Rough figures, taken from calculations and perturbed at random.

Method: approximate HSE06; property: 3D migration barrier; structure: Cr_i migration in 3C-SiC (F-43m, singly positive, unpaired electrons: 5); value: 2.7 eV.
What does approximate r2SCAN give for the migration barrier along [0 1 0] of He migration by the interstitial mechanism in NiSi (Pnma, orthorhombic)? about 0.72 eV.
Approximate HSE06 | Ru migration by the interstitial mechanism in Sc2O3 (Ia-3, bixbyite, charge +1, unpaired electrons: 1) | 3D migration barrier | 2.09 eV
In this work, the migration energy barrier Em parallel to the (0 0 1) plane for P_i migration in hexagonal BN (P6_3/mmc, singly negative) at the approximate HSE06 level is about 0.73 eV.
Property: 3D migration barrier; system: Zr migration by the vacancy mechanism in AlN (P63mc, wurtzite, on Al's site, paired with a vacancy of Al, charge -2); approximate r2SCAN value: about 2.58 eV.
Result for Co_i migration in zinc-blende GaAs (F-43m, singly positive, unpaired electrons: 2) (remark: The search reached its limit of time before it had tried every likely hop, so a lower path is likelier than usual), approximate r2SCAN level, 3D migration barrier: 0.46 eV.
With approximate HSE06, the 3D migration barrier for Ge_i migration in zinc-blende ZnTe (F-43m, doubly positive) is about 1.70 eV.
Based on approximate HSE06, the migration barrier along [1 -1 -1] for Cu_i migration in garnet Y3Al5O12 (Ia-3d, doubly positive, unpaired electrons: 1) is estimated at 0.3 eV.
In approximate r2SCAN, the migration energy barrier Em parallel to the (0 0 1) plane associated with Sb_i migration in hexagonal La2O3 (P-3m1, net charge +5) is about 1.91 eV.
